Estimated by a model fitted to DFT

crystal & functional & remark & work of separation (WoS) [J/m^2] \\
\hline
TaN(10-11) (P-6m2) covered by TiC(100) & estimated r2SCAN+rVV10 & - & 3.6 \\
Mg(0001) covered by LaBi(100) & estimated r2SCAN+rVV10 & - & 0.94 \\
P6/mmm ZrB2(0001) on R-3m AgInO2(11-20) & estimated r2SCAN+rVV10 & this method failed a lab check: work of separation & 4.09 \\
Ac₂O₃(01-11) covered by PtSi(101) & estimated r2SCAN+rVV10 & this method failed a lab check: work of separation & 1.46 \\
Nb₅Se₄(110) covered by Pd(111) & estimated r2SCAN+rVV10 & - & 2.48 \\
hexagonal ZnS(10-10) [4H polytype] covered by AlNbO₄(001) & estimated r2SCAN+rVV10 & - & 0.6 \\
NdHg(110) covered by SrHg(110) & estimated r2SCAN+rVV10 & - & 1.67 \\
Nb(110) covered by LuRh₂(110) & estimated r2SCAN+rVV10 & - & 4.58 \\